Rough figures, taken from calculations and perturbed at random

{"formula": "ZrN", "sg": "Fm-3m", "case": "Co migration by the vacancy mechanism, rock-salt, on Zr's site, paired with a vacancy of Zr", "xc": "approximate r²SCAN", "remark": "The lowest form has the vacancy as far from the guest as the definition allows, so they may repel, and be kept together only by the definition", "three-dimensional migration energy [eV]": 3.04}
{"formula": "zinc-blende aluminum arsenide", "sg": "F-43m", "case": "interstitial vanadium diffusion, neutral charge state, unpaired electrons: 5", "xc": "approximate r²SCAN", "three-dimensional migration energy [eV]": 0.75}
{"formula": "tetragonal zirconia", "sg": "P4_2/nmc", "case": "H_i diffusion, 1+ charge state", "xc": "approximate HSE06", "three-dimensional migration energy [eV]": 0.24}
{"formula": "zinc-blende boron nitride", "sg": "F-43m", "case": "Ni_i diffusion, 2+ charge state, unpaired electrons: 2", "xc": "approximate HSE06", "three-dimensional migration energy [eV]": 1.27}